Estimates, from a fitted model

ML-estimated longitudinal sound velocity [km/s]:
Au1 Cd1 Co1 = 3.64
Sr0.1Ba0.9Nd2MnS5 = 4.53
C1 Mo1 = 8.7
Na2.92Li1.08H8N4 = 5.1